Machine-learning estimates, not calculations

surrogate r²SCAN+rVV10 gives bcc Cs(110) on a hexagonal Mg(10-11) substrate an interface separation energy of 0.5 J m-2.